Wherever a method is named below, the value is a machine-learned estimate of what it would give, not a calculation or measurement. Some random noise has been added.

In this work, the separation energy per unit area (after relaxation, impurity kept on the side that minimizes the energy) for an interface holding 1/4 ML of silicon between Co(0001) and TiO2-terminated SrTiO$_{3}$(001) (cubic perovskite structure) (remark: this method failed a lab check: a work of adhesion's change between two substrates) at the surrogate r2SCAN+rVV10 level is about 1.3 J/m2.
What does surrogate r2SCAN+rVV10 give for the relaxed work of separation (cost per unit area of detaching the film, with the impurity on the more favourable face) of Ag(001) in contact with Si-terminated V$_{3}$Si(111) (A15 structure) across an interface containing 6.2 atoms of chromium per square nanometre (remark: this method has passed no lab check, and failed one on pairs that react)? about 2.6 J/m2.
The relaxed work of separation (impurity left on the energetically preferred surface) obtained with surrogate r2SCAN meta-GGA for the Ag(001)-on-Ru-terminated RuSi(111) (caesium chloride structure) interface carrying magnesium at 0.80 monolayer coverage (remark: not checked against measurements) is 2.01 J/m2.
Based on surrogate r2SCAN+rVV10, the impurity-modified work of separation for the Mg(0001)-on-LiF(110) (rock salt structure) interface carrying 11.5 atoms/nm² of oxygen (remark: this method failed a lab check: a work of adhesion's change between two substrates) is estimated at about 1.38 J/m2.
Using surrogate r2SCAN+rVV10, we find that the relaxed separation work for Ni(111) on Bi$_{2}$O$_{3}$(-101) (bismite structure) with aluminum at a coverage of 0.50 ML where the two meet (remark: this method failed a lab check: a work of adhesion's change between two substrates) is 2.02 J/m2.
Within the surrogate r2SCAN+rVV10 approximation, the work of separation (relaxed separated slabs minus the joined interface, per unit area, with the impurity on its preferred side) for the Ru(0001)/C-terminated W$_{2}$C(110) (ζ-Fe2N structure) stack with nitrogen impurities at 4.2e14 cm⁻² between the layers (remark: this method has passed no lab check, and failed one on pairs that react) takes the value 3.36 J/m2.
Here the work of separation after relaxation for Mo(110) on TaN-terminated Ta$_{2}$N(11-21) (ε-Fe2N structure) with a sheet density of 5.9e14 titanium atoms per cm² between them (remark: this method has passed no lab check, and failed one on pairs that react) is given by surrogate r2SCAN+rVV10 as about 3.88 J/m2.
Modelling the Pd(001)-on-Pd-terminated PdCoO$_{2}$(0001) (delafossite structure) interface carrying sulfur at a dose of 1.2e15 cm^-2 (remark: this method has passed no lab check, and failed one on pairs that react) with surrogate r2SCAN+rVV10, one finds that the relaxed work of adhesion is 2.2 J/m2.
The table lists the surrogate r2SCAN+rVV10 relaxed interfacial work of separation for Al-terminated Ti$_{2}$AlC(0001) (211 MAX structure) coated with Sr(111), with sulfur impurities at 9.6e14 cm⁻² at the boundary (remark: this method has passed no lab check, and failed one on pairs that react) as 0.8 J/m2.
In this work, the work of separation for an overlayer of Bi(0001) on Mo-terminated SrMoO$_{3}$(001) (cubic perovskite structure) with oxygen impurities at 2.7e14 cm⁻² at the buried interface (remark: this method has passed no lab check, and failed one on pairs that react) at the surrogate r2SCAN+rVV10 level is 0.8 J/m2.
For a system consisting of ZrC(001) (rock salt structure) coated with NiAl(110), with phosphorus at 6.0 atoms per nm² at the boundary (remark: this method has passed no lab check, and failed one on pairs that react), the surrogate r2SCAN+rVV10 interfacial work of separation is 1.8 J/m2.
In this work, the interfacial work of separation (both surfaces relaxed, impurity retained by the one that binds it more strongly) for the Ag(001)/W-terminated WC(0001) (tungsten carbide structure) interface after the addition of a sheet density of 8.0e14 oxygen atoms per cm² (remark: this method has passed no lab check, and failed one on pairs that react) at the surrogate r2SCAN+rVV10 level is 1.1 J/m2.
